Estimates, from a fitted model

Columns: ML-estimated indentation hardness [HV]; ML-estimated bulk modulus [GPa]; ML-estimated formation enthalpy [eV/atom]
LuB6 (#221) | 2505, 170, -0.41
Al2.8406In0.0879Pt2.0495Mn0.022 | 1114, 180, -1.0
Y0.67La0.33 (#194) | 59, 36, -0.06
Co21Sc2B6 | 1080, 220, -0.28
LaN0.846Pb0.094 | 680, 100, -1.5
Cr2Tm2C3 | 1149, 170, -0.47
Cu1.85Zn0.66Cd0.44Sn0.95Pt0.05S4.1 | 285, 69, -0.56
Eu6Si2Sn6O25 | 1240, 180, -2.8